# Learned estimates of DFT results for real and hypothetical materials (not simulated directly)

| formula | space group | case | theory | remark | trap depth of the deepest defect level, relative to the nearest band edge [eV] |
|---|---|---|---|---|---|
| Mg2AsN3 | Cmc21 | interstitial Cu | ML-r2SCAN, against HSE06's band edges | - | 0.86 |
| Ba2Sm2O5 | #12 | interstitial hydrogen atom | ML-r2SCAN, against HSE06's band edges | 4f levels left out | 1.13 |
| Bi12SnO20 | #197 | barium atom occupying a bismuth lattice site | ML-r2SCAN, against HSE06's band edges | - | 0.64 |
| ZnLaAsSe | #160 | ruthenium atom occupying an arsenic lattice site | ML-r2SCAN+rVV10, against HSE06's band edges | - | 0.50 |
| Cu2MgSnTe4 | I-42m | interstitial Ga | ML-r2SCAN+rVV10, against HSE06's band edges | - | 0.262 |
| Ca2SnGeTe4 | R-3m | interstitial Na | ML-r2SCAN, against HSE06's band edges | - | 0.253 |
| Hg2CdTe2S | #36 | interstitial hydrogen atom | ML-r2SCAN+rVV10, against HSE06's band edges | - | 0.085 |
| ordered Sn0.75Ge0.25O2 | #71 | interstitial hydrogen atom | ML-r2SCAN, against HSE06's band edges | - | 0.206 |
| MgIn2SnAs4 | #121 | germanium atom occupying an arsenic lattice site | ML-r2SCAN+rVV10, against HSE06's band edges | - | 0.287 |
| ordered Cd0.2Zn0.8Te | #156 | arsenic atom occupying a tellurium lattice site | ML-r2SCAN+rVV10, against HSE06's band edges | - | 0.284 |
| germanium disulfide | #217 | phosphorus atom occupying a sulfur lattice site | ML-r2SCAN+rVV10, against HSE06's band edges | - | 1.56 |
| Y3RhO6 | #148 | interstitial hydrogen atom | ML-r2SCAN, against HSE06's band edges | - | 1.67 |
| tin disulfide | #227 | antimony atom occupying a sulfur lattice site | ML-r2SCAN+rVV10, against HSE06's band edges | - | 0.91 |
| RaTm2O4 | #62 | interstitial hydrogen atom | ML-r2SCAN, against HSE06's band edges | 4f levels left out | 0.98 |
| Bi2(CO3)2(CO4) | #15 | magnesium atom occupying a carbon lattice site | ML-r2SCAN, against HSE06's band edges | - | 1.70 |
| indium(III) selenide | #74 | zinc atom occupying an indium lattice site | ML-r2SCAN, against HSE06's band edges | - | 0.252 |
| sinoite (disilicon dinitride oxide) | - | interstitial silver atom | ML-r2SCAN, against HSE06's band edges | - | 1.55 |
| ordered Mg0.75Cd0.25Se | #121 | lithium atom occupying a magnesium lattice site | ML-r2SCAN+rVV10, against HSE06's band edges | - | 0.79 |
| K2Nb3AlI12 | #65 | interstitial chlorine atom | ML-r2SCAN+rVV10, against HSE06's band edges | - | 0.461 |
| ordered Sr0.75Ba0.25O | #221 | interstitial hydrogen atom | ML-r2SCAN, against HSE06's band edges | - | 1.06 |
| ordered ZnTe0.5S0.5 | #115 | copper atom occupying a zinc lattice site | ML-r2SCAN+rVV10, against HSE06's band edges | - | 0.66 |
| strontium orthotitanate | #139 | potassium atom occupying a strontium lattice site | ML-r2SCAN, against HSE06's band edges | - | 0.71 |
| Mg2SnGeAs4 | #82 | magnesium antisite on the germanium site | ML-r2SCAN, against HSE06's band edges | - | 0.429 |
| CdIr2S4 | #12 | interstitial cobalt atom | ML-r2SCAN, against HSE06's band edges | - | 0.53 |
| Ra2SnO4 | I4/mmm | interstitial Cl | ML-r2SCAN, against HSE06's band edges | - | 1.66 |
| BiSbO3 | #14 | indium atom occupying an antimony lattice site | ML-r2SCAN+rVV10, against HSE06's band edges | - | 1.14 |
| NaLiSe | Pnma | Co on Se's site | ML-r2SCAN+rVV10, against HSE06's band edges | - | 1.37 |
| niobium(V) oxide | #11 | zirconium atom occupying a niobium lattice site | ML-r2SCAN+rVV10, against HSE06's band edges | - | 1.17 |
| BAs | R3m | interstitial H | ML-r2SCAN, against HSE06's band edges | - | 0.70 |
| germanium dibromide | #62 | interstitial beryllium atom | ML-r2SCAN+rVV10, against HSE06's band edges | - | 1.39 |
| indium monoselenide | #194 | interstitial fluorine atom | ML-r2SCAN+rVV10, against HSE06's band edges | - | 0.327 |